{"compound": "P213 FeSi(110) on F-43m AlSb(110)", "method": "ML-r2SCAN+rVV10", "remark": "this method failed a lab check", "work of separation (WoS) [J/m^2]": 2.03}
{"compound": "CaHCl(001) on AlO2H(100)", "method": "ML-r2SCAN+rVV10", "remark": "this method failed a lab check", "work of separation (WoS) [J/m^2]": 0.27}
{"compound": "In(001) on TaON(100)", "method": "ML-r2SCAN+rVV10", "remark": "this method failed a lab check", "work of separation (WoS) [J/m^2]": 0.72}
{"compound": "Pm-3m TiRe(100) on F-43m ScNiSb(110)", "method": "ML-r2SCAN+rVV10", "remark": "this method failed a lab check", "work of separation (WoS) [J/m^2]": 3.62}
{"compound": "YOF(0001) on SrY2O4(001)", "method": "ML-r2SCAN+rVV10", "remark": "this method failed a lab check", "work of separation (WoS) [J/m^2]": 1.09}
{"compound": "Fm-3m Pt(111) on P2/c GdTaO4(001)", "method": "ML-r2SCAN+rVV10", "remark": "this method failed a lab check", "work of separation (WoS) [J/m^2]": 1.22}
{"compound": "BiTi8O7(010) on KMgF3(100)", "method": "ML-r2SCAN+rVV10", "remark": "this method failed a lab check", "work of separation (WoS) [J/m^2]": 0.88}
{"compound": "NbTe2(10-1) on MoO3(100)", "method": "ML-r2SCAN+rVV10", "remark": "this method failed a lab check", "work of separation (WoS) [J/m^2]": 0.24}
{"compound": "Ti3SiC2(0001) on BaZnF4(010)", "method": "ML-r2SCAN+rVV10", "remark": "this method failed a lab check", "work of separation (WoS) [J/m^2]": 1.39}
{"compound": "LiGa(111) on Rb3AuO(110)", "method": "ML-r2SCAN+rVV10", "remark": "this method failed a lab check", "work of separation (WoS) [J/m^2]": 1.05}
{"compound": "NaBr(100) on KCl(110), coincidence cell 2", "method": "ML-r2SCAN+rVV10", "remark": "this method failed a lab check", "work of separation (WoS) [J/m^2]": 0.25}
{"compound": "I-42d CuAlS2(101) on C2/c Li3TaO4(001)", "method": "ML-r2SCAN+rVV10", "remark": "this method failed a lab check", "work of separation (WoS) [J/m^2]": 0.94}
{"compound": "Au(111) on Cr3C2(001)", "method": "ML-r2SCAN+rVV10", "remark": "this method failed a lab check", "work of separation (WoS) [J/m^2]": 3.33}
{"compound": "Fddd Sc2S3(001) on P4/nmm BaHCl(001)", "method": "ML-r2SCAN+rVV10", "remark": "this method failed a lab check", "work of separation (WoS) [J/m^2]": 0.51}
{"compound": "NiAl(110) on Si(100)", "method": "ML-r2SCAN+rVV10", "remark": "this method failed a lab check", "work of separation (WoS) [J/m^2]": 2.44}
{"compound": "Bi2MgO6(110) on SrCO3(001)", "method": "ML-r2SCAN+rVV10", "remark": "this method failed a lab check", "work of separation (WoS) [J/m^2]": 0.83}